{"compound": "PtTaHfO6", "space_group": "P-31c", "method": "ML-r²SCAN+U", "F_vib(600 K) [meV atom⁻¹]": -55}
{"compound": "Ga7S10", "space_group": "R32", "method": "ML-r²SCAN+rVV10", "F_vib(600 K) [meV atom⁻¹]": -117}
{"compound": "Hf5Mo9Au6S2", "space_group": "P-6c2", "method": "ML-r²SCAN+rVV10", "F_vib(600 K) [meV atom⁻¹]": -167}
{"compound": "RhTmCa2O6", "space_group": "P21212", "method": "ML-r²SCAN", "F_vib(600 K) [meV atom⁻¹]": -61}
{"compound": "ZnSO4·H2O", "space_group": "C2/c", "method": "ML-r²SCAN", "F_vib(600 K) [meV atom⁻¹]": 51}
{"compound": "Mg3Na2K2H10", "space_group": "Cmmm", "method": "ML-r²SCAN", "F_vib(600 K) [meV atom⁻¹]": 19}
{"compound": "NdInAl2O6", "space_group": "P21/c", "method": "ML-r²SCAN+U", "F_vib(600 K) [meV atom⁻¹]": -28}
{"compound": "InBiHo2O7", "space_group": "Imma", "method": "ML-r²SCAN", "F_vib(600 K) [meV atom⁻¹]": -73}
{"compound": "InBa4Si", "space_group": "C2/c", "method": "ML-r²SCAN", "F_vib(600 K) [meV atom⁻¹]": -278}
{"compound": "CdAg2GeTe3Se", "space_group": "Cm", "method": "ML-r²SCAN+rVV10", "F_vib(600 K) [meV atom⁻¹]": -241}
{"compound": "CdRb4Cl6", "space_group": "R-3c", "method": "ML-r²SCAN+rVV10", "F_vib(600 K) [meV atom⁻¹]": -221}
{"compound": "SrTiB2O6", "space_group": "R-3", "method": "ML-r²SCAN", "F_vib(600 K) [meV atom⁻¹]": 2}